Values estimated by a neural network for real and hypothetical materials

- La₂In₅Sb₃ (Ibam, orthorhombic): ML-DFT-r2SCAN free-carrier plasma frequency 3.52 eV
- HfVMnFe (P4mm): ML-DFT-r2SCAN free-carrier plasma frequency 3.74 eV
- Zr₁₀ZnIn₅Si₂Ag₂ (I4/mcm, tetragonal): ML-DFT-r2SCAN free-carrier plasma frequency 1.94 eV
- Ti₉Te₃PdPt₂ (Cmcm, orthorhombic): ML-DFT-r2SCAN free-carrier plasma frequency 2.17 eV